Machine-learning estimates, not calculations

Q: What does estimated r²SCAN+rVV10 give for ScB12(111) on Ti2GaC(0001)?
A: The separation work is 8.41 J/m^2.

Task: estimate the estimated r²SCAN+rVV10 result for ScSi(010) on TiSi2(010) [Fddd].
Answer: separation work 2.58 J/m^2

Q: What does estimated r²SCAN+rVV10 give for LaGa2(0001) on MoB(001)?
A: The separation work is 2.88 J/m^2.

Q: What does estimated r²SCAN+rVV10 give for Nb3Ge(110) on In2O3(110) (remark: this method failed a lab check: work of separation)?
A: The separation work is 3.73 J/m^2.

Q: What does estimated r²SCAN+rVV10 give for I4/mcm Co2B(101) on Cmcm SrSn(001)?
A: The separation work is 2.06 J/m^2.

Q: What does estimated r²SCAN+rVV10 give for HgPo(110) on GeS(100) (remark: this method failed a lab check: work of separation)?
A: The separation work is 0.45 J/m^2.

Q: What does estimated r²SCAN+rVV10 give for NbIr3(111) on Gd2BiO2(001)?
A: The separation work is 3.41 J/m^2.

Q: What does estimated r²SCAN+rVV10 give for Pm-3n Nb3Au(111) on P21/m MoTe2(001)?
A: The separation work is 1.98 J/m^2.

Task: estimate the estimated r²SCAN+rVV10 result for Pnnm Ti2Se(010) on P42/nmc Nb4O5(201).
Answer: separation work 2.51 J/m^2

Task: estimate the estimated r²SCAN+rVV10 result for NbC(100) on Yb(110).
Answer: separation work 1.65 J/m^2

Task: estimate the estimated r²SCAN+rVV10 result for Mo3Si(110) on Sr2TiO4(110) (remark: this method failed a lab check: work of separation).
Answer: separation work 1.93 J/m^2

Q: What does estimated r²SCAN+rVV10 give for YCu5(10-10) on SiO2(001) [P41212] (remark: this method failed a lab check: work of separation)?
A: The separation work is 2.72 J/m^2.